# Estimates from a network trained on simulations for materials that may not exist

Formula, Symmetry, System, Functional, Result
InMoO3, P21/m, (10-2) surface, an ML model of the study of adsorption in HSE06+D4 (starting from r²SCAN's structures), HSE06-D4 adsorption energy of OH -0.52 eV
Rh3B, P6322, (11-22) surface, an ML model of the study of adsorption in HSE06+D4 (starting from r²SCAN's structures), HSE06-D4 adsorption energy of OH -0.56 eV
YMo2N3, "P2/m, no. 10", (11-2) facet, ML-RPBE, ΔE_ads(OH) at the RPBE level -1.27 eV
Au2Al2Te3Se, C2, (101) surface, an ML model of the study of adsorption in HSE06+D4 (starting from r²SCAN's structures), adsorption energy of hydrogen from HSE06 with the D4 dispersion correction 0.03 eV
SiSe, P-62m, (11-21) surface, ML-RPBE, H adsorption energy (RPBE) 0.11 eV
PtCoB2, P21/m, (010) surface, "ML-BEEF-vdW, on RPBE's structures", energy of adsorption E_ad of nitrogen at the BEEF-vdW level -0.09 eV
TiGaMo2Ru4, "P-4m2, no. 115", (101) facet, an ML model of the study of adsorption in HSE06+D4 (starting from r²SCAN's structures), adsorption energy of nitrogen from HSE06 with the D4 dispersion correction -1.69 eV
Sc5Mg4Al, P4/mmm, (110) surface, ML-r²SCAN, *OH adsorption energy ΔE from r2SCAN -2.67 eV
Fe3Sn7, "I4/mmm, no. 139", (001) facet, ML-r²SCAN, *OH adsorption energy ΔE from r2SCAN 0.06 eV
NbSi2, P6422, (10-11) surface, ML-RPBE, ΔE_ads(NH) at the RPBE level -0.26 eV
AlFeNiPd, "P-1, no. 2", (111) facet, ML-RPBE, ΔE_ads(CO) at the RPBE level -1.29 eV
YHfAsCo, "R3m, no. 160", (10-14) facet, ML-r²SCAN, adsorption energy E_ads of H at the r2SCAN level -1.10 eV
Sr4Ge2BiAsI10, "P21/c, no. 14", (11-1) facet, ML-r²SCAN, adsorption energy E_ads of C at the r2SCAN level 4.51 eV
Cu2HgGeTeSe3, "Cm, no. 8", (010) facet, ML-r²SCAN, adsorption energy E_ads of N at the r2SCAN level 1.98 eV
ordered CaSn0.5Ge0.5N2, "Pmn21, no. 31", (110) facet, an ML model of the study of adsorption in HSE06+D4 (starting from r²SCAN's structures), HSE06-D4 adsorption energy of CO -1.31 eV
GeSn2, Fddd, (311) surface, ML-RPBE, H adsorption energy (RPBE) 0.18 eV
Cu7Au3Al4, "C2/m, no. 12", (010) facet, ML-RPBE, C adsorption energy (RPBE) 3.35 eV
WB, I41/amd, (110) surface, ML-RPBE, N adsorption energy (RPBE) -0.53 eV
Sc8C3ON3, R-3m, (0001) surface, ML-r²SCAN, *H2O adsorption energy ΔE from r2SCAN -1.38 eV
Zr3AsS, "Pnma, no. 62", (013) facet, ML-RPBE, C adsorption energy (RPBE) 0.84 eV
AuRhSe4, "C2/m, no. 12", (001) facet, ML-RPBE, H adsorption energy (RPBE) 0.16 eV
ZrTiN2, P4/mmm, (110) surface, "ML-BEEF-vdW, on RPBE's structures", energy of adsorption E_ad of hydrogen at the BEEF-vdW level -0.04 eV
CoNi2Ge4, "C2/m, no. 12", (100) facet, an ML model of the study of adsorption in HSE06+D4 (starting from r²SCAN's structures), HSE06-D4 adsorption energy of CH3 0.33 eV
Ru7IrS16, "Immm, no. 71", (010) facet, "ML-BEEF-vdW, on RPBE's structures", energy of adsorption E_ad of sulfur at the BEEF-vdW level 0.03 eV